Within ML-r²SCAN+rVV10 with HSE06 band edges, Al vacancy in K12Al4Sb7As (C2) (in the growth that favours it most) (remark: further charges may be stable) is found to have a ΔH$_{f}$ (E$_{F}$ = E$_{VBM}$ + E$_{g}$/2) of 1.43 eV.